tetragonal La5Co2Sn (I4/mcm, no. 140) by ML-DFT (r2SCAN) -> imaginary part of the dielectric constant due to interband transitions at 1.5 eV 28.2
monoclinic BaNiZn (C2/m, no. 12) by ML-r2SCAN+rVV10 -> width of the photon-energy range with hyperbolic dispersion 0.000 eV
orthorhombic ZnZrRh2 (Pmmn, no. 59) by ML-DFT (r2SCAN) -> dielectric loss factor ε″ at 633 nm wavelength 21.0
LaPt6In4 (P-6m2) by ML-DFT (r2SCAN) -> resistivity × MFP along the best axis 15.6 ×10⁻¹⁶ Ω m²
V3Nb2Mo (P21/m) by ML-DFT (r2SCAN) -> spectral reflectance R(λ) at 550 nm 58.5 %
trigonal CaMn(VO4)2 (P-3, no. 147) by ML-r2SCAN+U -> separation between the lowest conduction band and the next one of the same spin 0.02 eV
rhombohedral GeV4P8 (R-3, no. 148) by ML-DFT (r2SCAN) -> min. plasma freq. 1.49 eV
tetragonal Ba2Sr2Cu2AgIr (P4/mmm, no. 123) by ML-DFT (r2SCAN) -> longitudinal sound velocity vL 2.85 km/s
V6AuSn (Pm-3) by ML-DFT (r2SCAN) -> imaginary part of the dielectric constant due to interband transitions at 1.5 eV 33.3
monoclinic MnNi7Ga2Si2 (P2/c, no. 13) by ML-DFT (r2SCAN) -> elastic modulus 178 GPa
tetragonal Mg2Os2As (P4/mbm, no. 127) by ML-DFT (r2SCAN) -> imaginary part of the dielectric constant due to interband transitions at 3 eV 14.0
IrSeO3 (Pnma), at 300 K by ML-r2SCAN+U -> specific-heat-weighted anharmonic phonon linewidth in percent of frequency 1.18
rhombohedral Y2AlGaO6 (R-3c, no. 167) by ML-DFT (r2SCAN) -> infrared intensity IIR of the strongest IR-active phonon 1915 km/mol
trigonal Ni6Be5In (P-3m1, no. 164) by ML-DFT (r2SCAN) -> dip reflectivity R_dip 36.6 %
orthorhombic CdLa2VO6 (Pnma, no. 62) by ML-r2SCAN+U -> predicted band-gap deformation potential dE_g/d ln V 1.39 eV
monoclinic U2H6C4S5O12F6 (P2_1/c, no. 14) by ML-r2SCAN+rVV10 -> spacing of the two lowest CBs 0.00 eV